Surrogate-model predictions for known or invented materials

* amorphous Ta65Zr28Ti7: ML-r²SCAN (remark: a learned potential made the glass) formation energy 0.18 eV per atom
* a-Ti–Si–B (24 at.% Ti, 4 at.% Si and 72 at.% B, 2.456 g/cm3): ML-r2SCAN+rVV10 (remark: a learned potential made the glass) formation energy -0.24 eV per atom
* amorphous Cu52Ti31Mg17 oxide: ML-r2SCAN+rVV10 (remark: a learned potential made the glass) formation energy -2.31 eV per atom
* a-AlGeLaOx (Al:Ge:La = 53:40:7): ML-r2SCAN+rVV10 (remark: a learned potential made the glass) formation energy -2.61 eV per atom
* amorphous hafnium tantalum sodium oxide (Ta/(Hf+Ta+Na) = 0.21, Na/(Hf+Ta+Na) = 0.03): ML-r2SCAN+rVV10 (remark: a learned potential made the glass) formation energy -3.56 eV per atom
* amorphous Si72Zn12Al12La4 oxide: ML-r2SCAN+rVV10 (remark: a learned potential made the glass) formation energy -2.91 eV per atom
* amorphous titanium hafnium zirconium oxide (Ti₀.₅₄Hf₀.₃₉Zr₀.₀₇O₂): ML-r2SCAN+rVV10 (remark: a learned potential made the glass) formation energy -3.50 eV per atom
* amorphous Sb27Ag27Se46: ML-r2SCAN+rVV10 (remark: a learned potential made the glass) formation energy -0.11 eV per atom
* a-YSiCaOx (Y:Si:Ca = 49:39:12): ML-r2SCAN+rVV10 (remark: a learned potential made the glass) formation energy -3.49 eV per atom
* amorphous Si93B7 at 2.368 g/cm³: ML-r2SCAN+rVV10 (remark: a learned potential made the glass) formation energy 0.29 eV per atom
* amorphous Mo38Hf28La23Ba11 oxynitride with 42% N: ML-r2SCAN+rVV10 (remark: a learned potential made the glass) formation energy -2.43 eV per atom
* amorphous Ge57Ta43 oxide: ML-r2SCAN+rVV10 (remark: a learned potential made the glass) formation energy -2.32 eV per atom
* a-In–P–Te–Se (53 at.% In, 11 at.% P, 24 at.% Te and 12 at.% Se): ML-r2SCAN+rVV10 (remark: a learned potential made the glass) formation energy -0.27 eV per atom
* amorphous Si76La16Ti8 oxynitride with 62% N: ML-r2SCAN+rVV10 (remark: a learned potential made the glass) formation energy -1.93 eV per atom
* a-SnAlOx (Sn:Al = 55:45): ML-r2SCAN+rVV10 (remark: a learned potential made the glass) formation energy -2.32 eV per atom
* a-LaNbTeOx (La:Nb:Te = 45:35:20): ML-r2SCAN+rVV10 (remark: a learned potential made the glass) formation energy -2.95 eV per atom
* a-SiTiBOx (Si:Ti:B = 49:48:3): ML-r2SCAN+rVV10 (remark: a learned potential made the glass) formation energy -3.07 eV per atom
* a-ZrNbTiOx (Zr:Nb:Ti = 64:19:17): ML-r2SCAN+rVV10 (remark: a learned potential made the glass) formation energy -3.44 eV per atom
* amorphous Co–Fe–Mg alloy (69 at.% Co, 27 at.% Fe and 4 at.% Mg): ML-r²SCAN (remark: a learned potential made the glass) formation energy 0.06 eV per atom
* a-Al-Si-O-N (cation ratio Al:Si = 76:24, N/(N+O) = 0.25): ML-r2SCAN+rVV10 (remark: a learned potential made the glass) formation energy -2.64 eV per atom
* amorphous hafnium zirconium silicon lutetium oxide (Zr/(Hf+Zr+Si+Lu) = 0.08, Si/(Hf+Zr+Si+Lu) = 0.06, Lu/(Hf+Zr+Si+Lu) = 0.05): ML-r2SCAN+rVV10 (remark: a learned potential made the glass) formation energy -3.69 eV per atom
* amorphous W–Ni–B–P alloy (46 at.% W, 28 at.% Ni, 16 at.% B and 10 at.% P): ML-r²SCAN (remark: a learned potential made the glass) formation energy 0.02 eV per atom
* a-WScLaOx (W:Sc:La = 44:34:22): ML-r2SCAN+rVV10 (remark: a learned potential made the glass) formation energy -3.03 eV per atom
* a-B-Ti-O-N (cation ratio B:Ti = 54:46, N/(N+O) = 0.53): ML-r2SCAN+rVV10 (remark: a learned potential made the glass) formation energy -1.90 eV per atom
* amorphous S63Zn37 oxynitride with 37% N: ML-r2SCAN+rVV10 (remark: a learned potential made the glass) formation energy -1.22 eV per atom
* amorphous Al36Hf34Y30 oxynitride with 7% N: ML-r2SCAN+rVV10 (remark: a learned potential made the glass) formation energy -3.45 eV per atom
* amorphous Hf62Cu31Mo7 oxynitride with 18% N: ML-r2SCAN+rVV10 (remark: a learned potential made the glass) formation energy -2.74 eV per atom
* amorphous gallium tungsten oxide (W/(Ga+W) = 0.12): ML-r2SCAN+rVV10 (remark: a learned potential made the glass) formation energy -2.03 eV per atom
* a-HfTaZrAlOx (Hf:Ta:Zr:Al = 61:27:9:3): ML-r2SCAN+rVV10 (remark: a learned potential made the glass) formation energy -3.51 eV per atom
* a-Ga–Te–S (27 at.% Ga, 44 at.% Te and 29 at.% S): ML-r2SCAN+rVV10 (remark: a learned potential made the glass) formation energy -0.34 eV per atom
* a-SrZrOx (Sr:Zr = 70:30): ML-r2SCAN+rVV10 (remark: a learned potential made the glass) formation energy -3.29 eV per atom
* a-Ag–Ge–Te (18 at.% Ag, 31 at.% Ge and 51 at.% Te): ML-r2SCAN+rVV10 (remark: a learned potential made the glass) formation energy 0.03 eV per atom